# A fitted model's guesses for known or invented materials

crystal & symmetry & method & average electron effective mass [m0] \\
\hline
CsBeVS$_3$ & C2/m & ML-r2SCAN & 5.0 \\
Na$_2$PuO$_2$Cl$_4$ & C2/m & ML-r2SCAN & 16.9 \\
RbHB$_2$Mo$_2$O$_9$ & P2$_1$/c & ML-r2SCAN & 12.3 \\
YCr$_2$Se$_2$Br$_5$ & Pnma & ML-r²SCAN+rVV10 & 2.10 \\
Na2ZnP2O7 & P1 & ML-r²SCAN+U & 0.53 \\
Cs$_3$Li$_3$Zn$_5$Te$_4$Se$_4$ & Cc & ML-r2SCAN & 0.241 \\
CsKSn2Sb2 & P3m1 & ML-r²SCAN+rVV10 & 0.230 \\
Cs$_2$Ba$_2$NpS$_6$ & P$\bar{1}$ & ML-r²SCAN+rVV10 & 10.2 \\
Ba$_2$CoSi$_2$O$_7$ & P4$_2$/mnm & ML-r²SCAN+U & 4.4 \\
C30H28Cl2N4O2Ni & P-1 & ML-r²SCAN+rVV10 & 9.5 \\
Li$_2$InAsSe$_4$ & P2/m & ML-r2SCAN & 0.253 \\
Sr$_2$Ac$_3$N$_3$H$_4$ & I4/mmm & ML-r2SCAN & 0.44 \\